Neural-network predictions for known or invented materials:

Task: estimate the ML-HSE06+SOC result for the Ge0.875Si0.125/Ge0.15625Si0.84375 heterojunction, strained to GaAs0.5P0.5 (110) (remark: this method failed a lab check).
Answer: VBO (Si0.125Ge0.875 relative to Si0.84375Ge0.15625) 0.62 eV

Task: estimate the ML-HSE06+SOC result for In0.5625Ga0.4375As/In0.1875Al0.8125As0.1875Sb0.8125 on GaSb(110) (remark: this method failed a lab check).
Answer: VBO (In0.5625Ga0.4375As relative to In0.1875Al0.8125As0.1875Sb0.8125) -0.09 eV

Q: What does ML-HSE06+SOC give for the GaSb0.75As0.25/Mg0.75Zn0.25S heterojunction, strained to InP (110) (remark: this method failed a lab check)?
A: The VBO (GaAs0.25Sb0.75 relative to Zn0.25Mg0.75S) is 2.49 eV.

Task: estimate the ML-HSE06+SOC result for the Ga0.125Al0.875Sb/In0.75Al0.25As0.6875P0.3125 heterojunction, strained to In0.75Al0.25As (001) (remark: this method failed a lab check).
Answer: VBO (Al0.875Ga0.125Sb relative to In0.75Al0.25As0.6875P0.3125) 0.62 eV

Task: estimate the ML-HSE06+SOC result for the Si0.46875Ge0.4375Sn0.09375/GaSb0.375As0.625 heterojunction, strained to Si0.25Ge0.75 (001) (remark: this method failed a lab check).
Answer: VBO (Si0.46875Ge0.4375Sn0.09375 relative to GaAs0.625Sb0.375) -0.20 eV

Q: What does ML-HSE06+SOC give for the Al0.5Ga0.5As0.8125Sb0.1875/Ge heterojunction, strained to Ge (110) (remark: this method failed a lab check)?
A: The VBO (Al0.5Ga0.5As0.8125Sb0.1875 relative to Ge) is -0.57 eV.

Q: What does ML-HSE06+SOC give for the InP/In0.625Al0.375As0.1875P0.8125 heterojunction, strained to In0.875Al0.125P (110) (remark: this method failed a lab check)?
A: The VBO (InP relative to In0.625Al0.375As0.1875P0.8125) is 0.09 eV.

Task: estimate the ML-HSE06+SOC result for InAs0.8125Sb0.1875/Zn0.75Mg0.25Se on InP(001) (remark: this method failed a lab check).
Answer: VBO (InAs0.8125Sb0.1875 relative to Zn0.75Mg0.25Se) 1.39 eV

Task: estimate the ML-HSE06+SOC result for CdSe0.8125Te0.1875/GaP0.375Sb0.625 on GaAs(001) (remark: this method failed a lab check).
Answer: VBO (CdSe0.8125Te0.1875 relative to GaP0.375Sb0.625) -0.86 eV

Q: What does ML-HSE06+SOC give for the Al0.0625In0.9375As/In0.4375Ga0.5625As0.75Sb0.25 heterojunction, strained to InAs0.5P0.5 (001) (remark: this method failed a lab check)?
A: The VBO (In0.9375Al0.0625As relative to In0.4375Ga0.5625As0.75Sb0.25) is -0.23 eV.

Q: What does ML-HSE06+SOC give for the InP/AlP0.75As0.25 heterojunction, strained to In0.625Al0.375As (001) (remark: this method failed a lab check)?
A: The VBO (InP relative to AlAs0.25P0.75) is 0.04 eV.

Task: estimate the ML-HSE06+SOC result for the MgS0.625Se0.125Te0.25/In0.0625Al0.25Ga0.6875Sb heterojunction, strained to InP (001) (remark: this method failed a lab check).
Answer: VBO (MgS0.625Se0.125Te0.25 relative to In0.0625Al0.25Ga0.6875Sb) -2.09 eV

Q: What does ML-HSE06+SOC give for the In0.125Ga0.875As0.5625P0.4375/MgTe0.0625S0.9375 heterojunction, strained to GaAs (001) (remark: this method failed a lab check)?
A: The VBO (In0.125Ga0.875As0.5625P0.4375 relative to MgS0.9375Te0.0625) is 1.62 eV.

Task: estimate the ML-HSE06+SOC result for In0.8125Ga0.1875As/In0.25Al0.75As0.6875Sb0.3125 on In0.625Al0.375As(001) (remark: this method failed a lab check).
Answer: VBO (In0.8125Ga0.1875As relative to In0.25Al0.75As0.6875Sb0.3125) 0.07 eV

Task: estimate the ML-HSE06+SOC result for the In0.6875Ga0.3125As0.5625P0.4375/Hg0.125Zn0.375Cd0.5Te heterojunction, strained to ZnTe (001) (remark: this method failed a lab check).
Answer: VBO (In0.6875Ga0.3125As0.5625P0.4375 relative to Hg0.125Zn0.375Cd0.5Te) -0.19 eV

Task: estimate the ML-HSE06+SOC result for the Ga0.3125Al0.6875P/In0.0625Al0.9375As0.3125P0.6875 heterojunction, strained to GaAs (001) (remark: this method failed a lab check).
Answer: VBO (Al0.6875Ga0.3125P relative to In0.0625Al0.9375As0.3125P0.6875) 0.04 eV